Estimates, from a fitted model

For each compound: ML-estimated Poisson's ratio; ML-estimated highest optical phonon frequency [cm⁻¹]; ML-estimated rigidity [GPa]; ML-estimated formation enthalpy per atom [eV/atom]
BPY9N2: 0.24 493 47 -0.96
FeCeV: 0.34 309 28 -0.08
Tm3Ni2C6: 0.27 1253 80 -0.42
Al0.8Co6.0672Ni0.2528W0.88: 0.29 320 100 -0.11
Na0.4Cr0.6: 0.27 322 17 0.25
InCu3S4: 0.36 331 23 -0.45
Zr2.3Ni2Sn0.7: 0.32 257 59 -0.59
Sb7.95Cl0.05Te3 (R-3m, rhombohedral): 0.26 168 20 -0.08